A fitted model's guesses for known or invented materials (not first-principles results).

1. Sr2InGe2 [Fdd2]: ML-r²SCAN formation energy per atom -0.60 eV atom⁻¹
2. non-crystalline Ge–Te–S (41 at.% Ge, 10 at.% Te and 49 at.% S): ML-r2SCAN+rVV10 (remark: a learned potential made the glass) formation energy per atom (E$_{form}$) -0.18 eV atom⁻¹